# Surrogate-model predictions for known or invented materials (not first-principles results)

formula; space group; method; formation energy from the elements [eV atom⁻¹]
C13Be12Br2N4OSr; P-1; ML-r2SCAN+rVV10; -0.6